ML estimates for known or invented materials.

[ML-r2SCAN+rVV10] V(110)/BaO(001) interface (remark: this method failed a lab check): work of interfacial separation per unit area = 1.5 J m⁻²
[ML-r2SCAN] ZrFeSn2 in P-4m2, (112) surface: γ_surf = 1.0 J m⁻²
[ML-r2SCAN+rVV10 with HSE06 band edges] Ba2OTe(001) with a Ca2Nb2O7(110) overlayer: valence band step from Ba2OTe to Ca2Nb2O7 = -1.4 eV
[ML-r2SCAN] crystalline RhMgN2 on top of amorphous Al2O3, interfacial oxygen 7 nm⁻² (remark: a learned potential made the glass): ideal work of separation with unrelaxed surfaces = 2.7 J m⁻²